NdAl3(BO3)4 in R32, No. 155, V_Al migration, ion charge: 2, path: the easiest by ML-HSE06 on a learned potential's paths → activation energy for migration 2.5 eV
SrCaZr2Ga2O11 in I-4, No. 82, V_Ga migration, ion charge: 3, path: the easiest by ML-HSE06 on a learned potential's paths → activation energy for migration 1.7 eV
Ba2Nb6O15(TeO3)2 in C2/m, No. 12, V_Ba migration, ion charge: 2, path: the easiest by ML-HSE06 on a learned potential's paths → activation energy for migration 2.5 eV
MgCu7O8 in P3m1, Mg migration by the interstitial mechanism, charge: 2, path: the easiest by ML-HSE06 on a learned potential's paths → activation energy for migration 0.9 eV
FeSnBi in Fddd, Sn migration by the vacancy mechanism, path: the easiest by ML-r2SCAN on a learned potential's paths → activation energy for migration 0.6 eV
LaMg2Co9 in R-3m, No. 166, V_Co migration, path: the easiest by ML-r2SCAN on a learned potential's paths → activation energy for migration 0.9 eV
LiC6O3NH2Cl2 in P-1, Li migration by the interstitial mechanism, charge: 1, path: the easiest by ML-HSE06 on a learned potential's paths → activation energy for migration 0.4 eV
Bi2Se3 in R-3m, No. 166, V_Bi migration, ion charge: 3, path: the easiest by ML-HSE06 on a learned potential's paths → activation energy for migration 1.3 eV